Calculated results with some random noise added

crystal, space group, system, method, remark, result
garnet Al5O12Y3, Ia-3d, "interstitial Si (Si_i) diffusion, net charge +4", approximate r2SCAN, -, E_mig for 3D diffusion 1.89 eV
2H-MoS2, P63/mmc, S vacancy, approximate HSE06, -, (0/1−) acceptor level above the valence band 0.82 eV
AsGa, -, C–Be defect pair (C_As–Be_Ga), approximate HSE06, -, complex binding energy (> 0 is attractive) for Fermi energy at the conduction band edge -0.85 eV
Ge, -, Si–S defect pair (Si_Ge–S_Ge), approximate HSE06, -, complex binding energy (> 0 is attractive) for neutral pair from neutral constituents 0.01 eV
Pt, Fm-3m, "Re migration by the vacancy mechanism, fcc, on Pt's site, paired with a vacancy of Pt", approximate r2SCAN, -, E_mig for 3D diffusion 2.53 eV
zinc-blende Si0.5Ge0.5, -, "vacancy–As defect pair (V_Ge–As_Si), an ordered alloy", approximate HSE06, As_Si–v_Ge(-1) can rearrange into a lower defect; As_Si–v_Ge(-2) can rearrange into a lower defect, (1−/2−) double acceptor level above the valence band 1.06 eV
hexagonal La2O3, P-3m1, "interstitial W (W_i) diffusion, doubly positive", approximate r2SCAN, -, migration energy barrier Em parallel to the (0 0 1) plane 1.64 eV
θ-Al2O3, -, vacancy–Ga defect pair (V_O–Ga_Al), approximate HSE06, -, complex binding energy (> 0 is attractive) for (Ga_Al-V_O)^0 formed from Ga_Al^0 + V_O^0 1.75 eV
4H-CSi, -, S–O defect pair (S_C–O_C), approximate HSE06, -, complex binding energy (> 0 is attractive) for Fermi energy at mid-gap -0.11 eV
AlN, -, nitrogen–aluminum divacancy (V_N–V_Al), approximate HSE06, v_Al can rearrange into a lower defect, complex binding energy (> 0 is attractive) for (V_Al-V_N)^1+ formed from V_Al^0 + V_N^1+ 2.8 eV
HfO2, Pca21, Sc–Mg defect pair (Sc_Hf–Mg_Hf), approximate HSE06, the host may rearrange around Mg_Hf–Sc_Hf(+1); the host may rearrange around Mg_Hf(+1); the host may rearrange around Sc_Hf(+1), complex binding energy (> 0 is attractive) for Fermi level at the host's own trapped hole's level 0.53 eV
CaF2, Fm-3m, Na on Ca's site next to Y on Ca's site, approximate HSE06, the host may rearrange around Na_Ca–Y_Ca(-2), (0/2−) transition level above the valence band 9.18 eV
Si, -, Bi–vacancy pair (E center) (V_Si–Bi_Si), approximate HSE06, -, (0/1−) acceptor level above the valence band 0.97 eV
anatase O2Ti, I41/amd, "vacancy-mediated Sc diffusion on the Ti sublattice, net charge -5", approximate HSE06, "The guest and the vacancy have formal charges of one sign, so they may repel, and be kept together only by the definition", migration energy barrier Em parallel to the (1 0 -1) plane 2.7 eV
zircon-type HfO4Si, -, Si–Al defect pair (Si_Hf–Al_Si), approximate HSE06, Al_Si–Si_Hf can rearrange into a lower defect, complex binding energy (> 0 is attractive) for Fermi energy at mid-gap 0.62 eV
diamond-cubic C, Fd-3m, "interstitial Cu (Cu_i) diffusion, net charge 0, unpaired electrons: 1", approximate r2SCAN, -, E_mig for 3D diffusion 0.52 eV